Values estimated by a neural network.

Ba3SnSeS4 in Cmcm; ML-r²SCAN and r²SCAN+rVV10; total (electronic + ionic) dielectric constant 16.2
Rh3In on an amorphous Al2O3 substrate; ML-DFT-r2SCAN (remark: a learned potential made the glass; this method failed a lab check); effective work function 4.45 eV
interface of In0.3125Ga0.6875As0.25P0.75 with InAs grown on InP(001); ML-HSE06 + SOC (remark: this method failed a lab check); valence-band offset (In0.3125Ga0.6875As0.25P0.75 minus InAs) -0.24 eV
GaMgSSb in R3m, #160, (11-20) facet; ML-DFT-r2SCAN; surface energy σ 0.53 J/m²
GeSi3 in P-4m2, #115, interstitial Al (Al_{i}); an ML model of the study of a defect (r²SCAN, against HSE06's band edges) (remark: further charges may be stable); energy of formation of the defect with the Fermi energy at the gap centre, in the growth limit that favours it 3.09 eV
Al3Ge2MnTi3 in Pm, #6; ML-DFT-r2SCAN; intraband plasma frequency 1.79 eV
TiPt8/GaAs(100); ML-r²SCAN with HSE06 band edges (remark: this method failed a lab check); electron injection barrier 0.67 eV
O5PaRb4 in I4, #79; ML-DFT-r2SCAN; intraband plasma frequency 0.61 eV
F2Sn in P212121, #19, (101) facet; ML-r²SCAN+rVV10; surface energy σ 0.26 J/m²
single-layer BiOI on a NiTe2 electrode; ML-r²SCAN+rVV10; ideal work of separation (unrelaxed) 0.24 J/m²
IrP4Rh3Te4 in R3, #146; ML-DFT-r2SCAN; high-frequency dielectric constant ε_∞ 19.1
P2/c InNbO4(110) on Pm-3m BaSnO3(100); ML-r²SCAN+rVV10 with HSE06 band edges; valence-band offset (InNbO4 minus BaSnO3) -0.66 eV